Machine-learning estimates, not calculations

Compound; Space group; Case; Functional; Remark; Result
monoclinic zirconium dioxide; P2₁/c; nearest-neighbor Ti_{Zr}–Nᵢ pair; ML-HSE06; -; binding energy of the complex (positive means attraction) for Ti_{Zr}[0] + Nᵢ[3+] ⇌ (Ti_{Zr}-Nᵢ)[3+] 0.95 eV
LaAlO3; R-3c; As migration by the interstitial mechanism, rhombohedral, charge +5; estimated HSE06; -; migration barrier 2.66 eV
α-Al2O3; R-3c; Mg on Al's site next to interstitial Cr; estimated HSE06; shallow levels aren't counted; (2−/−) defect level above the top of the valence band 7.91 eV
4H-silicon carbide; P6₃mc; nearest-neighbor S_{C}–Kᵢ pair; ML-estimated HSE06; -; binding energy of the complex (positive means attraction) for neutral pair from neutral constituents 0.4 eV